## tetragonal SrSb6Cu2 (space group P4/mmm)
ML-DFT (r2SCAN) results
estimated band gap: 0.00 eV

## orthorhombic Pb3OsIn (space group Pmm2)
ML-r²SCAN+rVV10 results
shear modulus: 22.5 GPa

## amorphous Zr56Sb23S21
ML-r²SCAN with HSE06's shift results
remark: a learned potential made the glass; this method failed a lab check
estimated Tauc gap: 2.48 eV

## amorphous Si63Al37 oxynitride with 6% N
an ML model of a learned potential results
density: 2.44 g/cm³

## triclinic C17H15N3 (space group P-1), neutral hydrogen vacancy defect (Vac_{H}), H-rich
ML-r²SCAN+rVV10 results
defect formation energy: 1.76 eV

## amorphous Ba14.2Hf11La10.6Al4.9O59.3
ML-r²SCAN with HSE06's shift results
remark: a learned potential made the glass; this method failed a lab check
estimated Tauc gap: 5.12 eV

## trigonal Cu6AsP2 (space group P-3m1)
ML-r²SCAN+rVV10 results
energy of formation: 0.02 eV/atom

## monoclinic ZnF4 (space group C2/m)
ML-hybrid DFT (HSE06) results
estimated band gap: 3.82 eV

## orthorhombic HgHCO2 (space group Pnna), oxygen vacancy defect (Vac_{O})
ML-hybrid DFT (HSE06) results
remark: further charges may be stable
transition level above valence band (0/-1): 3.25 eV

## amorphous Ga77Si23 oxide
ML-r²SCAN+rVV10 results
remark: a learned potential made the glass
density: 4.39 g/cm³

## Ra2PdTiO6 (space group Fm-3m)
ML-DFT (r2SCAN) results
mean electron mass: 0.46 m_e

## cubic ReTaBaNaO6 (space group F-43m)
ML-hybrid DFT (HSE06) results
estimated band gap: 1.21 eV